Machine-learning estimates, not calculations

alpha-Al2O3, Sr_Al substitutional defect as a nearest neighbour of Ge on the Al sublattice | surrogate HSE06 | binding energy at E_F = the conduction band's bottom: -0.63 eV
h-BN [P63/mmc], substitutional W on the B sublattice beside Sn replacing a B atom | surrogate HSE06 | binding energy of the complex formed via Sn_B(0) + W_B(+1) → Sn_B–W_B(+1): 1.01 eV
alpha-quartz SiO2 [P3221], Al on Si's site next to Zn on Si's site | surrogate HSE06 | binding energy for Al_Si(-1) + Zn_Si(-1) → Al_Si–Zn_Si(-2): -0.3 eV
diamond, Be_C-Se_C pair | estimated HSE06 | complex binding energy, Be_C(-2) + Se_C(+1) → Be_C–Se_C(-1): 3.53 eV